Predictions of a model fitted to DFT for known or invented materials (not calculations).

At the ML-DFT-PBEsol level, GaAlTeSe in P-1 shows a shear modulus of 12 GPa.
At the ML model of a dielectric-dependent hybrid + spin-orbit coupling level, the LaSc0.5Al0.5O3/PbSn0.75Hf0.25O3 heterojunction, pseudomorphic on GdScO3(001) (remark: this method failed a lab check) shows an electron barrier from the first layer into the second of -2.4 eV.
At the ML-r2SCAN+rVV10 level, Fd-3m ZrMo2(110) on Pm-3m LaPb3(100) (remark: this method failed a lab check) shows a work of separation of 2.9 J/m².
At the ML-r2SCAN+U level, NiSeO3 in P63 shows an estimated band gap of 3.6 eV.
At the ML-r2SCAN+U level, CuFe2Br8·2H2O in P-1 shows an estimated band gap of 1.2 eV.
According to ML-DFT-HSE06, interstitial H in SrMoO4 in P21/c (remark: further charges may be stable) has a transition level above valence band (+1/0) of 4.3 eV.
At the ML-DFT-r2SCAN level, cadmium telluride (001) contacted by ScCu shows an interface energy of -0.5 J/m².
According to ML-PBEsol + spin-orbit coupling, Pd3Ir in Pm-3n has a resistivity at 300 K of 27 μΩ cm.